Estimates, from a fitted model

For each compound: ML-estimated bandgap [eV]; ML-estimated thermal conductivity [W/(cm K)]; ML-estimated volume modulus [GPa]; ML-estimated formation energy [eV/atom]; ML-estimated hardness [GPa]
CsGdTe1.94P0.06, 2.1 0.0084 26.8 -1.57 1.29
Ba₇Ga₂S₆F₈, 3.1 0.0135 57 -3.04 3.07
Zn(CdSb)₂, 0.28 0.0116 46.2 -0.09 1.31
Nd₁₂SnO₂₀, 4.9 0.0217 137 -3.57 7.3
K₆FeSe₄, 1.8 0.0117 21.1 -1.20 0.74
Ni₀.₉Ca₀.₁I₂, 2.0 0.0157 18.3 -0.44 1.26
Cu₇SiSe₅I, 1.8 0.0081 66 -0.31 2.29
ZnCl3O2, 4.0 0.0174 16.6 -0.67 1.42
Sr₁₃Mn₂As₁₀, 1.1 0.0145 44.3 -1.18 2.71
Tl2PbI2Br4, 2.2 0.00297 17.7 -0.73 0.448
Sc₂Ca₃Ge₃N₈, 3.3 0.068 127 -1.12 10.4
Ca₈Al₂IrS₁₄, 2.3 0.0142 59 -1.87 3.64
Ca₀.₄Ba₀.₆Mg₂Cr₃O₁₂, 2.3 0.0337 58 -2.30 5.2
CdSbSe₃ (space group R3̄), 1.4 0.0073 34.6 -0.37 1.11
Cu₀.₇Ni₀.₃I₂, 1.1 0.0112 20.8 -0.26 1.12
Ru₀.₄Ho₀.₆S₁.₉₅, 1.0 0.0306 87 -1.36 5.2